Machine-learning estimates, not calculations

With ML-predicted HSE, we obtain for Ti incorporated on the Si sublattice next to vanadium incorporated on the Si sublattice in 4H-silicon carbide (remark: shallow levels aren't counted) a transition level above valence band (+1/0) of 1.06 eV.